Estimated by a model fitted to DFT

compound  system  theory  binding energy of the complex for (In_Hf-La_Hf)^2+ from In_Hf^+ + La_Hf^+ (> 0 is attractive) [eV]
ferroelectric orthorhombic hafnium oxide  substitutional indium on the hafnium site neighboring substitutional lanthanum on the hafnium site  estimated HSE06  0.75